Within ML-r2SCAN+rVV10 with HSE06 band edges, Au(111) [Fm-3m] on a PbSe(100) [Fm-3m] substrate (remark: this method failed a lab check) is found to have a barrier height Φ_Bn of -0.01 eV.